Neural-network predictions for real and hypothetical materials (not simulated directly)

We ran ML-r²SCAN+U on CoNa3As2(PO4)6 (#1) and found that its distance to the next conduction band of its spin is 0.29 eV.
We ran ML-r2SCAN on half-Heusler TiRhBi (for T = 300 K) and found that its median lifetime (heat carriers) is 36.8 ps.
When In3V2F9 (#167) is calculated with ML-r²SCAN+U, the distance to the next valence band of its spin is 0.002 eV.
When YSbO4 (#13) (for T = 300 K) is calculated with ML-r2SCAN, the isochoric heat capacity is 2.51 MJ/(m³ K).
When ordered Ba0.5Ca0.5F2 (#4) is calculated with ML-r2SCAN, the highest phonon frequency is 452 cm-1.
We ran ML-r2SCAN on CaZr2Ta16Nb8Rh5 (#12) and found that its least unscreened plasma energy over polarisations is 2.65 eV.
We ran ML-r2SCAN on Ti4CoP (#124) and found that its spin polarisation of current is 4 %.
When a fluorine vacancy (V_{F}) in Sr4Mg6ZrF22 (#8) (optimal growth conditions for forming the defect) is calculated with ML-r²SCAN with HSE06 band edges (remark: further charges may be stable), the formation energy with Fermi level at valence band top (charge +1) is -0.55 eV.
We ran ML-r2SCAN on La3Ru2Au (P4/mmm) and found that its elastic constant (C13) is 61 GPa.
We ran ML-r²SCAN with HSE06 band edges on I on Te's site in TeCr2O4 (P42/mbc) (in the growth that favours it most) (remark: further charges may be stable) and found that its formation energy with Fermi level at valence band top (charge 0) is 2.18 eV.
We ran ML-r2SCAN on La6RhAu2 (P21/c) and found that its interband ε2 (5 eV) is 5.97.
When Ba2ZrPdO6 (#99) is calculated with ML-r2SCAN, the hydrostatic bulk modulus is 152 GPa.